ML estimates for materials that may not exist (not calculations):

Ba4As2O (001)/cuprous oxide (111) / ML-r2SCAN+rVV10 / interface dipole barrier -1.59 eV
barium fluoride (111)/RbHoS2 (0001) / ML-r2SCAN+rVV10 / interface dipole barrier 0.85 eV
zirconium ditelluride (0001)/InGaN2 (100) [wurtzite (11-20)], lattice match 3 / ML-r2SCAN+rVV10 / interface dipole barrier 0.00 eV
tin monoxide (001)/copper indium telluride (110) / ML-r2SCAN+rVV10 / interface dipole barrier -0.61 eV
KInTe2 (211)/disilicon dinitride oxide (100) / ML-r2SCAN+rVV10 / interface dipole barrier -3.93 eV
rhodium (100)/Ag2SiS3 (001) / ML-r2SCAN+rVV10 / interface dipole barrier 0.38 eV
SiGe (110)/NaInSe2 (11-20) / ML-r2SCAN+rVV10 / interface dipole barrier 1.16 eV
In6WO12 (12-3-1)/barium stannate (100) / ML-r2SCAN+rVV10 / interface dipole barrier 0.60 eV